ML-HSE06 predicts that K3Ni2F7 (Cmmm) has an estimated Eg of 6.19 eV.
ML-r2SCAN+rVV10 with HSE06 band edges predicts that Pmmn Cu3Ge(001) on R-3c Fe2O3(0001) (remark: this method failed a lab check) has a ΦBn of 1.32 eV.
ML-r²SCAN predicts that EuPt4Bi (F-43m) has a Drude plasma energy ħΩ_p of 2.91 eV.
ML-r²SCAN predicts that amorphous Si80Hf16Al4 oxynitride with 46% N (remark: a learned potential made the glass) has a static relative permittivity εr of 8.1.
ML-r²SCAN predicts that SrLa16Eu7O32 (F-43m) has an E_form of -3.49 eV/atom.
ML-r2SCAN+U predicts that MgN2O6 (C2/m) (remark: without LO-TO splitting) has a top zone-centre optical mode of 1534 cm-1.
ML-r²SCAN predicts that Zr3Sn7O20 (Cmmm) has a total (electronic + ionic) dielectric constant of 14.6.
ML-r²SCAN predicts that LaGa2/gallium phosphide (100) has a specific interfacial energy of 0.31 J/m².
ML-r²SCAN predicts that Zn7GeAs4P4 (Pm) has a bulk modulus B0 of 73 GPa.
ML-r2SCAN+rVV10 with HSE06 band edges predicts that ML lead iodide supported on silver(100) (remark: this method failed a lab check) has a ΦBn of -0.25 eV.
ML-HSE06 gives Tc2Rh7Br8F8 (Pm) an estimated Eg of 0.61 eV.
ML-r2SCAN+rVV10 with HSE06 band edges predicts that a film of sodium yttrium sulfide (0001) on monoclinic gallium oxide (100) has a hole barrier from NaYS2 into Ga2O3 of 3.24 eV.